{"compound": "Ni(111) in contact with C(0001) (graphite type)", "method": "ML-r²SCAN+rVV10", "remark": "this method failed a lab check", "work of separation [J/m²]": 0.49}
{"compound": "ZnSnP2(110) grown on B2O3(01-11)", "method": "ML-r²SCAN+rVV10 with HSE06 band edges", "Ev(ZnSnP2) - Ev(B2O3) [eV]": 3.96}
{"compound": "Sn4MnP", "space_group": "I422", "method": "ML-r²SCAN", "shear modulus of elasticity [GPa]": 29.6}
{"compound": "non-crystalline Si0.15As0.15Te0.16Se0.54", "method": "an ML model of a learned potential", "ρ [g cm⁻³]": 3.97}
{"compound": "PbTi0.25Ge0.75O3/LaAlO3 on LaAl0.75Ga0.25O3(001)", "method": "an ML model of a dielectric-dependent hybrid with spin–orbit coupling", "remark": "this method failed a lab check", "Ec(LaAlO3) - Ec(PbTi0.25Ge0.75O3) [eV]": 1.84}
{"compound": "non-crystalline Ga0.17Ge0.27Se0.56", "method": "ML-r²SCAN+rVV10", "remark": "a learned potential made the glass", "ρ [g cm⁻³]": 4.72}
{"compound": "a-Ni0.78Zn0.18Mo0.04", "method": "ML-r²SCAN", "remark": "a learned potential made the glass", "ρ [g cm⁻³]": 8.98}
{"compound": "BaNa2O2", "space_group": "I41/amd", "method": "ML-r²SCAN+rVV10", "shear modulus of elasticity [GPa]": 28.5}
{"compound": "LiNbO3", "space_group": "R-3", "system": "interstitial H", "method": "ML-DD-RSH-CAM", "remark": "further charges may be stable", "(0/−1) thermodynamic transition level above the valence band edge [eV]": 5.52}
{"compound": "In2Ta4W7", "space_group": "R-3m", "method": "ML-r²SCAN", "shear modulus of elasticity [GPa]": 80}
{"compound": "Nd6Y3ScRu12", "space_group": "Pmn21", "system": "(010)-oriented surface", "method": "ML-r²SCAN", "surface energy per unit area [J/m²]": 1.33}
{"compound": "bilayer ClSe", "method": "ML-r²SCAN+rVV10", "remark": "this method failed a lab check", "work of separation [J/m²]": 0.227}
{"compound": "Ru(0001) in contact with shcherbinaite-structured V2O5(001)", "method": "ML-r²SCAN+rVV10 with HSE06 band edges", "Ec − EF at the interface [eV]": 0.48}
{"compound": "Bi3Ga", "space_group": "Pm-3n", "system": "(111)-oriented surface", "method": "ML-r²SCAN", "electron work function [eV]": 4.10}
{"compound": "MgSnF6", "space_group": "R-3", "method": "ML-PBEsol+U", "high-frequency dielectric constant": 2.05}
{"compound": "Gd3InSn", "space_group": "Pmmn", "method": "ML-HSE", "predicted bandgap energy [eV]": 0.00}
{"compound": "Sr3Hf2TiO9", "space_group": "P-3m1", "method": "ML-r²SCAN+U and HSE06", "high-frequency dielectric constant": 4.22}
{"compound": "SrV3Fe4O12", "space_group": "Pnma", "method": "ML-r²SCAN+U", "shear modulus of elasticity [GPa]": 86}
{"compound": "TeSe", "space_group": "P1", "system": "Se vacancy", "method": "ML-DD-RSH-CAM", "remark": "further charges may be stable", "(0/−1) thermodynamic transition level above the valence band edge [eV]": 0.42}
{"compound": "Sm2Pt2O5", "space_group": "P42/m", "method": "ML-DD-RSH-CAM with spin-orbit coupling", "remark": "4f levels left out", "predicted bandgap energy [eV]": 3.72}
{"compound": "Cs2AuBr", "space_group": "P4/mmm", "method": "ML-r²SCAN+rVV10", "effective mass of a hole (m*h) [mₑ]": 0.69}
{"compound": "Al2MoO6", "space_group": "I41/amd", "system": "(101) surface", "method": "ML-r²SCAN+rVV10", "surface energy per unit area [J/m²]": 0.87}
{"compound": "Hf11Co4Ge14", "space_group": "C2221", "system": "(130)-oriented surface", "method": "ML-r²SCAN", "surface energy per unit area [J/m²]": 1.68}
{"compound": "CdBaSeS", "space_group": "R3m", "system": "(11-20) surface", "method": "ML-r²SCAN+rVV10", "ionization potential (IP) [eV]": 4.74}
{"compound": "ErPSe4", "space_group": "P-1", "method": "ML-HSE", "high-frequency dielectric constant": 5.92}
{"compound": "Ta3Y/a-HfO2 interface", "method": "ML-r²SCAN", "remark": "a learned potential made the glass", "unrelaxed work of adhesion [J/m²]": 3.29}
{"compound": "non-crystalline La0.76Hf0.24O1.62", "method": "ML-r²SCAN", "remark": "a learned potential made the glass", "static relative permittivity": 24.9}
{"compound": "bilayer MgCl2", "method": "ML-r²SCAN+rVV10", "remark": "this method failed a lab check", "work of separation [J/m²]": 0.168}
{"compound": "Al4C3(0001) with a SrCu2O2(100) overlayer", "method": "ML-r²SCAN+rVV10", "remark": "this method failed a lab check", "work of separation [J/m²]": 1.30}
{"compound": "GeSi6Se12S2", "space_group": "I-4", "method": "ML-r²SCANh", "static dielectric constant ε0": 5.69}
{"compound": "RbBaHgSb", "space_group": "F-43m", "system": "(110)-oriented surface", "method": "ML-RPBE", "DFT (RPBE) adsorption energy for O* [eV]": 0.26}
{"compound": "SiS2", "space_group": "I-42d", "system": "F on S's site", "method": "ML-HSE", "remark": "further charges may be stable", "(0/−1) thermodynamic transition level above the valence band edge [eV]": 2.94}